Surrogate-model predictions

estimated DFT (r2SCAN) run on TiO2 (P42/mnm), Cr migration by the interstitial mechanism, rutile, charge +2 finished: migration barrier = 1.48 eV
ML-hybrid DFT (HSE06) run on quartz-type GeO2, (Al_Ge + Sn_Ge) complex finished: complex binding energy for neutral defects (energy released on pairing) = 0.12 eV
ML-hybrid DFT (HSE06) run on monoclinic HfO2 (P21/c, #14), (Cd_Hf + W_Hf) complex (remark: shallow levels aren't counted) finished: (2+/+) thermodynamic transition level above the valence band edge = 0.6 eV
ML-estimated hybrid DFT (HSE06) run on diamond (C), (Si_C + Cl_i) complex finished: complex binding energy for Fermi level in the middle of the gap (energy released on pairing) = 0.32 eV
ML-hybrid DFT (HSE06) run on cubic GaAs, (Mn_i + O_i) complex (remark: shallow levels aren't counted) finished: (+/0) thermodynamic transition level above the valence band edge = 0.99 eV
ML-estimated hybrid DFT (HSE06) run on sinoite (Si2N2O), (Li_Si + W_Si) complex (remark: shallow levels aren't counted) finished: (+/0) thermodynamic transition level above the valence band edge = 1.51 eV
surrogate DFT (r2SCAN) run on diamond-cubic Si, vacancy-mediated Nb diffusion on the Si sublattice, singly positive finished: migration barrier = 1.86 eV
ML-hybrid DFT (HSE06) run on 4H-SiC, vacancy-mediated Ni diffusion on the C sublattice, net charge 0 finished: migration barrier = 4.19 eV